Surrogate-model predictions

TiSe(10-10) (P6_3/mmc) deposited on Ni3Si(110) (Pm-3m) / ML-estimated r2SCAN+rVV10 / work of separation: 2.9 J/m²
Fdd2 Ba3P4(110) on Pnnm FeAs2(101) / ML-estimated r2SCAN+rVV10 / work of separation: 1.12 J/m²